| Formula | Space group | Method | Conduction-band effective mass [m₀] |
|---|---|---|---|
| Cs₃Na₆Zn₂CuB₃O₁₂ | P1̄ | ML-DFT-r2SCAN | 17 |
| Na2SiTeO6 | R3 | ML-DFT-r2SCAN | 0.6 |
| Sr₂(PO₄)Br | Pbcm | ML-DFT-r2SCAN | 0.4 |
| Zn3Si2Hg3Ge4As12 | I-4 | ML-HSE06 with spin-orbit coupling where it matters, over all directions | 0.05 |
| RbLi₂LaSb₂ | P3̄m1 | ML-r2SCAN+rVV10 | 0.7 |
| Mg2PdGeO6 | R3 | ML-r2SCAN+rVV10 | 2.0 |
| Bi31RuO48 | R3 | ML-DFT-r2SCAN | 4 |
| CaV2O6 | P-31m | ML-DFT-r2SCAN | 3 |
| RbK₂(IO₃)₃ | P2₁/c | ML-DFT-r2SCAN | 2.0 |
| Sb₂O₂(SeO₃) | Aem2 | ML-r2SCAN, without spin-orbit coupling, over all directions | 1.0 |
| Mn₁₁H₁₀Cl₂N₂O₄ | P1̄ | ML-r2SCAN+rVV10 | 2.2 |
| C14H6I4O7 | P21 | ML-r2SCAN+rVV10 | 7 |
| CoPdF₆ | R3̄ | ML-r2SCAN+U | 4 |
| C₁₁H₂₂INO₂ | P2₁ | ML-r2SCAN+rVV10 | 4 |
| Be₃MnCr₈Se₁₆ | R3m | ML-DFT-r2SCAN | 0.8 |
| Er2SnS5 | Imm2 | ML-DFT-r2SCAN | 0.5 |
| SrCe₂Se₂F₄ | I4/mmm | ML-DFT-r2SCAN | 0.9 |
| MgSc₃O(AsO₄)₃ | P3 | ML-r2SCAN+U | 0.7 |
| PbBa₂PoTe₂ | Pnma | ML-HSE06 with spin-orbit coupling where it matters, over all directions | 0.3 |
| Ag₄ScPu₃S₈ | R3̄m | ML-r2SCAN+rVV10 | 12 |
| Cs₆V₂TcCl₁₂ | P6₃/mmc | ML-r2SCAN+U | 19 |
| (Rb₂H₆)(H₂AsO₄)₂ | P2₁/c | ML-r2SCAN+rVV10 | 2.1 |
| Ca6Bi3As | P21/c | ML-r2SCAN+rVV10 | 0.16 |
| TiSnWO₇ | Cm | ML-r2SCAN+rVV10 | 1.2 |
| U₂Np₂S₇ | Cm | ML-DFT-r2SCAN | 3 |
| H₈C₅N₂Cl₂O | P4̄2₁m | ML-r2SCAN+rVV10 | 5 |
| Sr₂TmPaO₆ | P2₁/c | ML-DFT-r2SCAN | 33 |
| AgAl₂AsO₆ | C2/c | ML-r2SCAN+rVV10 | 0.5 |
| Ti(SO₃)₂ | P2₁/c | ML-r2SCAN+U | 1.5 |
| Na₃LaMn₃O₃(AsO₄)₃ | P6₃/m | ML-r2SCAN+U | 3 |
| C₁₀H₂₀CuN₂O₄ | P1 | ML-r2SCAN+rVV10 | 31 |
| Be₁₅FeS₁₆ | I4̄3m | ML-DFT-r2SCAN | 5 |